Compound; Space group; Method; Δn(λ → ∞)
BaYIO6; P-31c; ML-r2SCAN shifted to the HSE06 gap; 0.049
TiGe7O16; P2/m; ML-r2SCAN shifted to the HSE06 gap; 0.099
K2Ca3BiPtO8; P-4; ML-r2SCAN shifted to the HSE06 gap; 0.199
RbCuScCl5; C2/c; ML-r2SCAN shifted to the HSE06 gap; 0.085
CrInF6; R-3; ML-r2SCAN shifted to the HSE06 gap; 0.0068
LuInOTe2; P4/nmm; ML-r2SCAN shifted to the HSE06 gap; 0.30
KAsSe; C2/c; ML-r2SCAN+rVV10 shifted to the HSE06 gap; 0.52
Rb5ScO4; Pmmn; ML-r2SCAN shifted to the HSE06 gap; 0.0186
lanarkite-type Pb2MoO5; -; ML-r2SCAN shifted to the HSE06 gap; 0.071
CsSeO3F; P-3m1; ML-r2SCAN shifted to the HSE06 gap; 0.058
Cd2ZnS3; Imm2; ML-r2SCAN shifted to the HSE06 gap; 0.0091
ordered K1.5Na0.5AgAs; Pm; ML-r2SCAN+rVV10 shifted to the HSE06 gap; 0.52